{"formula": "Ba2GeSi", "sg": "Amm2", "case": "Si migration by the vacancy mechanism, path: the easiest", "xc": "ML-r2SCAN on a learned potential's paths", "migration barrier [eV]": 1.52}
{"formula": "Ag3TaO4", "sg": "I-43m, cubic", "case": "silver diffusion via vacancies, ion charge: 1, path: the easiest", "xc": "ML-HSE06 on a learned potential's paths", "migration barrier [eV]": 0.06}
{"formula": "AgMg2AlSe4", "sg": "I-42m, tetragonal", "case": "silver diffusion via vacancies, ion charge: 1, path: the easiest", "xc": "ML-HSE06 on a learned potential's paths", "migration barrier [eV]": 1.21}
{"formula": "Ge15Te8PdSe6S2", "sg": "I-4m2", "case": "Ge migration by the interstitial mechanism, path: the easiest", "xc": "ML-r2SCAN+rVV10 on a learned potential's paths", "migration barrier [eV]": 0.43}